ML estimates for possibly hypothetical materials (not simulated directly):

When K3Ru4Ga4 [#14] is calculated with ML-r2SCAN, the reflectance (650 nm) is 46.4 %.
We ran ML-r2SCAN on Zr2VAg [#123] and found that its reflectance (650 nm) is 54.6 %.